trigonal germanium dioxide (10-11)/monoclinic Ni3Sn4(100) interface, coincidence cell 4; ML-r2SCAN+rVV10 (remark: this method failed a lab check); W_sep 1.92 J m⁻²
ε-GaSe(0001)/hexagonal molybdenum ditelluride (0001) interface; ML-r2SCAN+rVV10 (remark: this method failed a lab check); W_sep 0.26 J m⁻²
fcc aluminum(100)/cubic cobalt disilicide (111) interface, coincidence cell 2; ML-r2SCAN+rVV10 (remark: this method failed a lab check); W_sep 2.41 J m⁻²
tetragonal Hf3Si2(111)/hexagonal BaAgSb(10-10) interface; ML-r2SCAN+rVV10 (remark: this method failed a lab check); W_sep 1.68 J m⁻²
P63/mmc Ti(10-10) on P63/mmc Nb2GaC(0001); ML-r2SCAN+rVV10 (remark: this method failed a lab check); W_sep 4.67 J m⁻²
P42/mnm FeGa3(001) on Fd-3m MgIn2O4(100); ML-r2SCAN+rVV10 (remark: this method failed a lab check); W_sep 2.28 J m⁻²
tetragonal Ba4As2O(101)/orthorhombic AlInN2(100) [wurtzite (11-20)] interface; ML-r2SCAN+rVV10 (remark: this method failed a lab check); W_sep 1.39 J m⁻²
orthorhombic zirconium pentatelluride (010)/monoclinic Bi2In4S9(100) interface; ML-r2SCAN+rVV10 (remark: this method failed a lab check); W_sep 0.18 J m⁻²
orthorhombic zinc orthostannate (100) [spinel (110)]/hexagonal lithium peroxide (10-12) interface; ML-r2SCAN+rVV10 (remark: this method failed a lab check); W_sep 1.70 J m⁻²
P21/c La2SiO5(010) on Fm-3m Co2FeSi(110); ML-r2SCAN+rVV10 (remark: this method failed a lab check); W_sep 1.17 J m⁻²
trigonal MgO2H2(0001)/orthorhombic Ag2BaSnSe4(010) interface; ML-r2SCAN+rVV10 (remark: this method failed a lab check); W_sep 0.18 J m⁻²
CsCl-type TmTl(100)/tetragonal manganese aluminum (101) interface; ML-r2SCAN+rVV10 (remark: this method failed a lab check); W_sep 2.84 J m⁻²
rhombohedral lanthanum aluminate (01-12)/monoclinic bismuth dioxide (100) interface; ML-r2SCAN+rVV10 (remark: this method failed a lab check); W_sep 1.54 J m⁻²
orthorhombic nickel monosilicide (111)/cubic germanium telluride (100) interface; ML-r2SCAN+rVV10 (remark: this method failed a lab check); W_sep 1.71 J m⁻²
bcc sodium(100)/trigonal Sb2Te(0001) interface; ML-r2SCAN+rVV10 (remark: this method failed a lab check); W_sep 0.83 J m⁻²
I4/m Ti5Te4(100) on Pnma GdGaO3(001); ML-r2SCAN+rVV10 (remark: this method failed a lab check); W_sep 0.88 J m⁻²